# Predictions of a model fitted to DFT for known or invented materials (not calculations)

BaSr$_{11}$Fe$_8$O$_{24}$ (space group P4mm) by ML-r2SCAN+U -> ΔE$_f$ -2.56 eV atom⁻¹
Ta$_2$S$_5$ (space group C2/c) by ML-r2SCAN -> ΔE$_f$ -1.04 eV atom⁻¹
MgSiAs$_2$ (space group Pmc2$_1$) by ML-r2SCAN -> ΔE$_f$ -0.37 eV atom⁻¹
ScHfPtAg (space group F$\bar{4}$3m) by ML-r2SCAN -> ΔE$_f$ -0.68 eV atom⁻¹
Tl$_5$Cd$_4$Sn$_5$Hg$_6$P$_{35}$ (space group Pmc2$_1$) by ML-HSE06 -> ΔE$_f$ -0.07 eV atom⁻¹
Ca$_3$MgP$_5$ (space group P6$_3$/mcm) by ML-r2SCAN+rVV10 -> ΔE$_f$ -1.00 eV atom⁻¹
Ba$_3$AcLa$_{12}$AgO$_{30}$ (space group Pm) by ML-r2SCAN+U -> ΔE$_f$ -3.02 eV atom⁻¹
CoSc5Ti2Ta8O32 (space group C2) by ML-HSE06 -> ΔE$_f$ -3.17 eV atom⁻¹